crystal & symmetry & method & remark & result \\
\hline
PtSe₂(0001)/KNbO₃(010), coincidence cell 3 & - & ML-r²SCAN+rVV10 with HSE06 band edges & this method failed a lab check & electron barrier 0.53 eV \\
Li impurity in Co at T = 800 K & - & ML-r2SCAN & - & free energy of segregation to grain boundaries -0.23 eV \\
orthorhombic Li₂MgSnSe₄ & Pmn2₁, orthorhombic & ML-r²SCAN+rVV10 & - & estimated band gap 2.15 eV \\
a-Hf₀.₃₈La₀.₃₃Zr₀.₂₉O₁.₈₃₅ & - & ML-r²SCAN+rVV10 & a learned potential made the glass & density 7.16 g/cm³ \\
triclinic C₁₄H₂₆CdN₂O₁₂ & P1̄, triclinic & ML-r²SCAN+rVV10 & - & shear modulus 8.4 GPa \\
amorphous Si53Ag38Sc9 oxynitride with 22% N & - & an ML model of a learned potential & - & density 3.54 g/cm³ \\
monoclinic Rb₂TiIn₂O₆ & C2/m, monoclinic & ML-r2SCAN & - & bulk modulus 85 GPa \\
monolayer PdS₂/Re(0001) & - & ML-r²SCAN+rVV10 with HSE06 band edges & this method failed a lab check & electron barrier 0.92 eV \\
monoclinic Sr₂PbOsO₆ & P2₁/c, monoclinic & ML-HSE06 & - & estimated band gap 1.24 eV \\
monolayer PdS₂/Pt(111) & - & ML-r²SCAN+rVV10 with HSE06 band edges & this method failed a lab check & electron barrier 0.79 eV \\
cubic Mg₇VO₈ & Fm3̄m, cubic & ML-r²SCAN+U & - & energy of formation -2.94 eV per atom \\
junction between HgₓZn₁₋ₓS (x = 0.3125) and AlAs₀.₈₁₂₅P₀.₀₆₂₅Sb₀.₁₂₅ on a (001) GaP substrate & - & ML-HSE06 + SOC & this method failed a lab check & hole barrier from the first layer into the second -1.13 eV \\